Output of a DFT surrogate:

the Ag<sub>3</sub>Sn(001) (Pmmn)/AlGaAs<sub>2</sub>(100) (P-4m2) [zincblende (110)] interface was studied in ML-r²SCAN+rVV10 with HSE06 band edges (remark: this method failed a lab check), where its Φ<sub>Bn</sub> equals 1.1 eV.
Within ML-r²SCAN+rVV10 with HSE06 band edges, P4/nmm InBi(001) on Fm-3m HfO2(111) (remark: this method failed a lab check) is found to have a Φ<sub>Bn</sub> of 2.0 eV.
Within ML-r²SCAN+rVV10 with HSE06 band edges, the TmIn<sub>3</sub>(100) (Pm-3m)/KCl(100) (Fm-3m) interface, lattice match 2 (remark: this method failed a lab check; 4f levels left out) is found to have a Φ<sub>Bn</sub> of 1.1 eV.
the Ti<sub>3</sub>Se<sub>4</sub>(10-10) (P6<sub>3</sub>/m)/BAs(110) (F-43m) interface was studied in ML-r²SCAN+rVV10 with HSE06 band edges (remark: this method failed a lab check), where its Φ<sub>Bn</sub> equals 1.3 eV.
the ScSi(001) (Cmcm)/LaGaO<sub>3</sub>(100) (Pnma) interface was studied in ML-r²SCAN+rVV10 with HSE06 band edges (remark: this method failed a lab check), where its Φ<sub>Bn</sub> equals 1.5 eV.
the Ac(100) (Fm-3m)/MgSe(100) (Fm-3m) interface was studied in ML-r²SCAN+rVV10 with HSE06 band edges (remark: this method failed a lab check), where its Φ<sub>Bn</sub> equals 0.0 eV.
Cmcm VB(010) on R-3m MgAl2Se4(0001) was studied in ML-r²SCAN+rVV10 with HSE06 band edges (remark: this method failed a lab check), where its Φ<sub>Bn</sub> equals 0.1 eV.
Within ML-r²SCAN+rVV10 with HSE06 band edges, the Pt(110) (Fm-3m)/TiO<sub>2</sub>(101) (P4<sub>2</sub>/mnm) interface (remark: this method failed a lab check) is found to have a Φ<sub>Bn</sub> of 1.0 eV.
Fm-3m Pt(110) on I4/m Ga2Te5(121) was studied in ML-r²SCAN+rVV10 with HSE06 band edges (remark: this method failed a lab check), where its Φ<sub>Bn</sub> equals 0.9 eV.
the Cs(100) (Im-3m)/NiFe<sub>2</sub>O<sub>4</sub>(100) (Imma) [spinel (110)] interface was studied in ML-r²SCAN+rVV10 with HSE06 band edges (remark: this method failed a lab check), where its Φ<sub>Bn</sub> equals 1.0 eV.
the Sc<sub>5</sub>Si<sub>3</sub>(10-10) (P6<sub>3</sub>/mcm)/CaP(10-10) (P-62m) interface was studied in ML-r²SCAN+rVV10 with HSE06 band edges (remark: this method failed a lab check), where its Φ<sub>Bn</sub> equals 0.2 eV.
Fm-3m HfN(100) on R-3m Ba3Nb2O8(01-15), fit 2 was studied in ML-r²SCAN+rVV10 with HSE06 band edges (remark: this method failed a lab check), where its Φ<sub>Bn</sub> equals 0.8 eV.
Within ML-r²SCAN+rVV10 with HSE06 band edges, P63/mmc C(0001) on Cmc21 Ag2GeS3(100) (remark: this method failed a lab check) is found to have a Φ<sub>Bn</sub> of 0.2 eV.
Within ML-r²SCAN+rVV10 with HSE06 band edges, the LaNi<sub>2</sub>(110) (Fd-3m)/BAs(100) (F-43m) interface (remark: this method failed a lab check) is found to have a Φ<sub>Bn</sub> of 1.3 eV.
the MnPt(110) (P4/mmm)/BaZrO<sub>3</sub>(100) (Pm-3m) interface was studied in ML-r²SCAN+rVV10 with HSE06 band edges (remark: this method failed a lab check), where its Φ<sub>Bn</sub> equals 1.3 eV.
Within ML-r²SCAN+rVV10 with HSE06 band edges, the NiB(110) (Cmcm)/MgO(100) (Fm-3m) interface (remark: this method failed a lab check) is found to have a Φ<sub>Bn</sub> of 3.3 eV.
I4/mcm Nb5Si3(110) on Cm AlGa3N4(010) [wurtzite (11-20)] was studied in ML-r²SCAN+rVV10 with HSE06 band edges (remark: this method failed a lab check), where its Φ<sub>Bn</sub> equals 1.3 eV.
Fm-3m TaC(100) on Pnma CaZrO3(010), fit 2 was studied in ML-r²SCAN+rVV10 with HSE06 band edges (remark: this method failed a lab check), where its Φ<sub>Bn</sub> equals 1.5 eV.
Within ML-r²SCAN+rVV10 with HSE06 band edges, the RuO<sub>2</sub>(100) (P4<sub>2</sub>/mnm)/AlInN<sub>2</sub>(010) (Pmc2<sub>1</sub>) [wurtzite (10-10)] interface (remark: this method failed a lab check) is found to have a Φ<sub>Bn</sub> of 1.2 eV.
the Al(100) (Fm-3m)/MgSiAs<sub>2</sub>(001) (I-42d) interface was studied in ML-r²SCAN+rVV10 with HSE06 band edges (remark: this method failed a lab check), where its Φ<sub>Bn</sub> equals 0.9 eV.
the TaN(100) (Fm-3m)/Ca<sub>4</sub>As<sub>2</sub>O(001) (I4/mmm) interface was studied in ML-r²SCAN+rVV10 with HSE06 band edges (remark: this method failed a lab check), where its Φ<sub>Bn</sub> equals 0.3 eV.
Within ML-r²SCAN+rVV10 with HSE06 band edges, the Ir(110) (Fm-3m)/SrF<sub>2</sub>(110) (Fm-3m) interface (remark: this method failed a lab check) is found to have a Φ<sub>Bn</sub> of 3.3 eV.
the Pt<sub>6</sub>Si<sub>5</sub>(001) (P2<sub>1</sub>/m)/TiO<sub>2</sub>(110) (P4<sub>2</sub>/mnm) interface was studied in ML-r²SCAN+rVV10 with HSE06 band edges (remark: this method failed a lab check), where its Φ<sub>Bn</sub> equals 0.4 eV.
the CrB(010) (Cmcm)/Ga<sub>2</sub>AsP(001) (P-4m2) [zincblende (100)] interface was studied in ML-r²SCAN+rVV10 with HSE06 band edges (remark: this method failed a lab check), where its Φ<sub>Bn</sub> equals 1.1 eV.
the ZrGe<sub>2</sub>(010) (Cmcm)/AlSb(110) (F-43m) interface was studied in ML-r²SCAN+rVV10 with HSE06 band edges (remark: this method failed a lab check), where its Φ<sub>Bn</sub> equals 1.1 eV.
the Ta<sub>2</sub>N(10-10) (P-31m)/NaInS<sub>2</sub>(10-14) (R-3m) interface was studied in ML-r²SCAN+rVV10 with HSE06 band edges (remark: this method failed a lab check), where its Φ<sub>Bn</sub> equals 0.2 eV.
Within ML-r²SCAN+rVV10 with HSE06 band edges, the Al(111) (Fm-3m)/Lu<sub>2</sub>Sn<sub>2</sub>O<sub>7</sub>(110) (Fd-3m) interface (remark: this method failed a lab check) is found to have a Φ<sub>Bn</sub> of 0.8 eV.
Within ML-r²SCAN+rVV10 with HSE06 band edges, Fm-3m Ca(111) on R3m Sb2TeSe2(0001) (remark: this method failed a lab check) is found to have a Φ<sub>Bn</sub> of -0.2 eV.
the MoO<sub>2</sub>(10-1) (P2<sub>1</sub>/c)/La<sub>2</sub>O<sub>2</sub>Te(101) (I4/mmm) interface was studied in ML-r²SCAN+rVV10 with HSE06 band edges (remark: this method failed a lab check), where its Φ<sub>Bn</sub> equals 2.8 eV.
Within ML-r²SCAN+rVV10 with HSE06 band edges, the Mg(0001) (P6<sub>3</sub>/mmc)/AlLuN<sub>2</sub>(010) (Pmc2<sub>1</sub>) [wurtzite (10-10)] interface (remark: this method failed a lab check) is found to have a Φ<sub>Bn</sub> of 1.6 eV.
Within ML-r²SCAN+rVV10 with HSE06 band edges, the Mo(110) (Im-3m)/SrAgP(0001) (P6<sub>3</sub>/mmc) interface (remark: this method failed a lab check) is found to have a Φ<sub>Bn</sub> of 1.0 eV.
Within ML-r²SCAN+rVV10 with HSE06 band edges, the Pd<sub>2</sub>Si(0001) (P-62m)/RbSmSe<sub>2</sub>(10-14) (R-3m) interface (remark: this method failed a lab check; 4f levels left out) is found to have a Φ<sub>Bn</sub> of 0.9 eV.